Machine-learning estimates, not calculations

Q: What does ML-predicted r²SCAN+rVV10 give for Fd-3m C(110) on Fm-3m PbS(100)?
A: The work per unit area to separate the interface into two free surfaces is 1.4 J m⁻².

Q: What does ML-predicted r²SCAN+rVV10 give for orthorhombic Hf₃AlN(001) grown on cubic PbSe(100) (remark: this method failed a lab check: work of separation)?
A: The work per unit area to separate the interface into two free surfaces is 2.1 J m⁻².

Q: What does ML-predicted r²SCAN+rVV10 give for fcc Cu(110) grown on CsCl-type TmTl(100)?
A: The work per unit area to separate the interface into two free surfaces is 3.2 J m⁻².

Task: estimate the ML-predicted r²SCAN+rVV10 result for Fm-3m Cu(111) on I-42d AgGaS2(110) (remark: this method failed a lab check: work of separation).
Answer: work per unit area to separate the interface into two free surfaces 1.4 J m⁻²

Task: estimate the ML-predicted r²SCAN+rVV10 result for hexagonal PtSb(10-11) grown on cubic CuI(100) (remark: this method failed a lab check: work of separation).
Answer: work per unit area to separate the interface into two free surfaces 0.8 J m⁻²

Task: estimate the ML-predicted r²SCAN+rVV10 result for hexagonal Re(0001) grown on tetragonal BaHI(001) (remark: this method failed a lab check: work of separation).
Answer: work per unit area to separate the interface into two free surfaces 0.6 J m⁻²

Task: estimate the ML-predicted r²SCAN+rVV10 result for orthorhombic SrHfO₃(101) grown on orthorhombic BaTiO₃(100).
Answer: work per unit area to separate the interface into two free surfaces 3.1 J m⁻²

Q: What does ML-predicted r²SCAN+rVV10 give for Ibam SiS2(100) on R-3 La4Ti3O12(01-12)?
A: The work per unit area to separate the interface into two free surfaces is 0.2 J m⁻².

Task: estimate the ML-predicted r²SCAN+rVV10 result for P4/mbm YB4(100) on Fm-3m Pt(100).
Answer: work per unit area to separate the interface into two free surfaces 4 J m⁻²

Q: What does ML-predicted r²SCAN+rVV10 give for tetragonal Ga₂AsP(112) [zincblende (110)] grown on MoSi2-type OsAl₂(101)?
A: The work per unit area to separate the interface into two free surfaces is 2 J m⁻².

Q: What does ML-predicted r²SCAN+rVV10 give for Pm-3m LaPd3(100) on P4/mmm MnIr(110)?
A: The work per unit area to separate the interface into two free surfaces is 4 J m⁻².

Q: What does ML-predicted r²SCAN+rVV10 give for AuCu3-type TmIn₃(100) grown on cubic Ir(111)?
A: The work per unit area to separate the interface into two free surfaces is 3.8 J m⁻².

Q: What does ML-predicted r²SCAN+rVV10 give for orthorhombic Nb₂B₃(010) grown on tetragonal AgInS₂(110) (remark: this method failed a lab check: work of separation)?
A: The work per unit area to separate the interface into two free surfaces is 2.5 J m⁻².

Task: estimate the ML-predicted r²SCAN+rVV10 result for orthorhombic FeAl₆(001) grown on CrB-type NiB(111).
Answer: work per unit area to separate the interface into two free surfaces 2.7 J m⁻²

Task: estimate the ML-predicted r²SCAN+rVV10 result for the Sn(100)–ZrSi(111) interface (remark: this method has passed no lab check, and failed one on pairs that react).
Answer: reversible work per unit area to separate the interface into two free surfaces 1.6 J m⁻²

Task: estimate the ML-predicted r²SCAN+rVV10 result for Rh(001) on BN(0001) (layered boron nitride structure) (remark: this method failed its lab check).
Answer: reversible work per unit area to separate the interface into two free surfaces 0.7 J m⁻²

Task: estimate the ML-predicted r²SCAN+rVV10 result for P63/mmc RhTe(10-10) on Pm-3m Ti3AlC(100).
Answer: work per unit area to separate the interface into two free surfaces 2.5 J m⁻²

Q: What does ML-predicted r²SCAN+rVV10 give for fcc Cu(111) grown on hexagonal Sr(0001)?
A: The work per unit area to separate the interface into two free surfaces is 2.1 J m⁻².

Task: estimate the ML-predicted r²SCAN+rVV10 result for the Sc(0001)–Nb₂O₅(100) interface (remark: this method failed a lab check: a work of adhesion's change between two substrates).
Answer: reversible work per unit area to separate the interface into two free surfaces 5.7 J m⁻²

Q: What does ML-predicted r²SCAN+rVV10 give for fergusonite NdNbO₄(010) grown on cubic InP(110)?
A: The work per unit area to separate the interface into two free surfaces is 0.5 J m⁻².

Q: What does ML-predicted r²SCAN+rVV10 give for cubic TaC(100) grown on tetragonal ZrO₂(001) (remark: this method failed a lab check: work of separation)?
A: The work per unit area to separate the interface into two free surfaces is 1.9 J m⁻².

Q: What does ML-predicted r²SCAN+rVV10 give for B2 TiTc(100) grown on hexagonal Hf₂S(0001)?
A: The work per unit area to separate the interface into two free surfaces is 5.6 J m⁻².

Task: estimate the ML-predicted r²SCAN+rVV10 result for L12 VRh₃(100) grown on B2 HoMg(100).
Answer: work per unit area to separate the interface into two free surfaces 4.3 J m⁻²

Q: What does ML-predicted r²SCAN+rVV10 give for P4/mmm MnPd(101) on Pm-3m Ti3InN(100)?
A: The work per unit area to separate the interface into two free surfaces is 3.1 J m⁻².

Q: What does ML-predicted r²SCAN+rVV10 give for orthorhombic VB(010) grown on cubic TbHg(110)?
A: The work per unit area to separate the interface into two free surfaces is 3.4 J m⁻².

Task: estimate the ML-predicted r²SCAN+rVV10 result for orthorhombic V₂B₃(010) grown on SiC(100) [F-43m] (remark: this method failed a lab check: work of separation).
Answer: work per unit area to separate the interface into two free surfaces 5.8 J m⁻²

Q: What does ML-predicted r²SCAN+rVV10 give for orthorhombic Co₂Si(101) grown on fcc Al(100)?
A: The work per unit area to separate the interface into two free surfaces is 4 J m⁻².

Task: estimate the ML-predicted r²SCAN+rVV10 result for cubic RbAu(100) grown on monoclinic Al₂O₃(100).
Answer: work per unit area to separate the interface into two free surfaces 0.4 J m⁻²

Task: estimate the ML-predicted r²SCAN+rVV10 result for rhombohedral AlF₃(10-14) grown on cubic BeS(100).
Answer: work per unit area to separate the interface into two free surfaces 1 J m⁻²

Task: estimate the ML-predicted r²SCAN+rVV10 result for triclinic HfZrO₄(110) [baddeleyite (110)] grown on cubic MnS(100).
Answer: work per unit area to separate the interface into two free surfaces 1.3 J m⁻²

Q: What does ML-predicted r²SCAN+rVV10 give for Pnma YF3(010) on I4/mmm OsAl2(110)?
A: The work per unit area to separate the interface into two free surfaces is 0.5 J m⁻².

Q: What does ML-predicted r²SCAN+rVV10 give for P63/mmc La(0001) on F-43m CdTe(110) (remark: this method failed a lab check: work of separation)?
A: The work per unit area to separate the interface into two free surfaces is 1.7 J m⁻².